Surrogate-model predictions

compound	theory	work of separation [J/m²]
BaNb4O6(001)/Pt2Si(112) interface	ML-estimated r2SCAN+rVV10	1.52